Machine-learning estimates for possibly hypothetical materials (not simulated directly):

Compound & Symmetry & System & Functional & Remark & Result \\
\hline
TeO$_3$(0001) on top of SiSe$_2$(110) & - & - & ML-r²SCAN+rVV10 with HSE06 band edges & - & valence offset (film less substrate) -2.10 eV \\
CuZn2InSe4 & Cm & - & ML-r2SCAN & - & mean electron mass 0.091 electron masses \\
aluminum zirconium nitride (AlZrN$_2$) & R-3m, #166 & - & ML-PBEsol & - & resistivity at 300 K 22.0 μΩ cm \\
Ca$_3$Cs$_5$BrCl$_{10}$ & P-3m1, #164 & - & ML-HSE06 & - & estimated band gap 6.23 eV \\
calcium lead titanium oxide (CaPbTi$_2$O$_6$) & Amm2, #38 & v$_{O}^{0}$ center, O-rich & ML-r2SCAN & - & defect formation energy 5.29 eV \\
Er-Pt compound Er$_5$Pt$_3$ & P6$_3$/mcm, #193 & - & ML-r2SCAN & - & energy of formation -1.13 eV per atom \\
BL Ti$_2$PSe$_2$ & - & - & ML-r²SCAN+rVV10 & this method failed a lab check & work of separation 0.374 J/m² \\
PdRb$_2$BrCl$_3$ & Amm2, #38 & - & ML-r²SCAN+rVV10 & - & mean electron mass 1.01 electron masses \\
beryllium boride (Be$_3$B$_2$) & P-6m2, #187 & - & ML-r2SCAN & without LO-TO splitting & top optical phonon 1005 cm⁻¹ \\
amorphous gallium-silicon-arsenic-selenium (5 at.% Ga, 44 at.% Si, 16 at.% As and 35 at.% Se) & - & - & an ML model of a learned potential & - & density 3.63 g/cm³ \\
1L HfSe$_2$ contacted by ZrC(100) & - & - & ML-r²SCAN+rVV10 with HSE06 band edges & this method failed a lab check & electron barrier 0.17 eV \\
HoHg(110) on a CaS(100) substrate & - & - & ML-r²SCAN+rVV10 with HSE06 band edges & this method failed a lab check; 4f levels left out & electron barrier 0.32 eV \\
C$_6$H$_8$BKN$_4$ & Cmc2$_1$, #36 & - & ML-HSE06 & - & estimated band gap 6.05 eV \\
Cu-Au compound Cu$_8$Au & I4/mmm, #139 & (102) face & ML-r2SCAN & - & work function 4.63 eV \\
amorphous arsenic-tellurium-selenium (6 at.% As, 45 at.% Te and 49 at.% Se) & - & - & ML-r²SCAN+rVV10 & a learned potential made the glass & Young's modulus 16.2 GPa \\
Mg$_8$B$_5$N$_{10}$I & Imma, #74 & C$_{B}$ center & ML-HSE06 & further charges may be stable & transition level above valence band (+1/0) 2.68 eV \\